README: all listed values are machine-learned estimates of what the stated method would give and should not be cited as calculations or measurements. Some random noise has been added.

The ML-predicted HSE06 prediction for the neutral binding energy (referenced to the two isolated neutral defects, positive if pairing is favoured) of a defect pair in SiGe with the C-on-Ge substitution next to the Hf-on-Ge substitution is about 0.5 eV.
For Cu at an interstitial site adjacent to the O_Si substitutional defect in silicon, ML-predicted HSE06 gives the binding energy (separated minus paired, all defects neutral) as about 1.75 eV.
The entry for the Ru-on-Si substitution paired with Ti on the Si sublattice at nearest-neighbour distance in silicon records the ML-predicted HSE06 neutral binding energy (referenced to the two isolated neutral defects, positive if pairing is favoured) as 1.25 eV.
The ML-predicted HSE06 data give the trapping energy (energy released when the neutral cluster binds one more neutral interstitial) for Ge (Fd-3m) containing an extra Ta atom between lattice sites attached to a dopant-vacancy complex of composition P3V as 3.11 eV.
With exchange and correlation described by ML-predicted HSE06, the interstitial trapping energy (energy before capture minus energy after, neutral charge states throughout) for a monovacancy with four Al substituted in its first shell in Ge with one B atom in an interstitial position attached is 4.5 eV.
We consider a complex of a single F interstitial and substitutional In at nearest-neighbour separation in Ge (Fd-3m) (remark: all defects neutral), for which the ML-predicted HSE06 pair binding energy is about 0.7 eV.
The ML-predicted HSE06 number for the complex binding energy (sum of the two neutral formation energies minus that of the neutral pair) of the Hf-on-Ge substitution adjacent to a substitutional Sn atom in Ge (Fd-3m) is 0.2 eV.
The ML-predicted HSE06 binding energy (cost of moving the two defects far apart, all species neutral) for La at a site normally held by Ge directly beside a vacancy left by a missing Si atom in SiGe is 3.7 eV.
Within the ML-predicted HSE06 approximation, the neutral-pair binding energy (positive when the pair is more stable than its separate neutral parts) for the first-neighbour pair formed by H on a host lattice site and Li at a site normally held by Ge in germanium takes the value about 1.9 eV.
The value we adopt for the ML-predicted HSE06 binding energy (separated minus paired, all defects neutral) of the nearest-neighbour configuration of Co at a site normally held by Ge and Mn at an interstitial site in SiGe, ordered as zinc blende (the real alloy is random) is 1.85 eV.
With exchange and correlation described by ML-predicted HSE06, the binding energy (drop in energy from two distant neutral defects to one neutral pair) for a complex of one Hf atom in an interstitial position and the Ru_i defect at nearest-neighbour separation in SiGe, ordered as zinc blende (the real alloy is random) is 1.50 eV.
Evaluating the pairing energy (isolated neutral defects minus neutral pair, positive if bound) for the nearest-neighbour configuration of a substitutional Cr atom and an interstitial Zn atom in silicon with ML-predicted HSE06 gives 3.6 eV.
For germanium containing one Cu atom in an interstitial position attached to a dopant-vacancy complex of composition Be3V, the neutral-interstitial binding energy at the ML-predicted HSE06 level of theory is 2.0 eV.
As for Sc at an interstitial site next to an interstitial N atom in SiGe, ordered as zinc blende (the real alloy is random), the neutral-state binding energy with ML-predicted HSE06 comes out at about 2.72 eV.
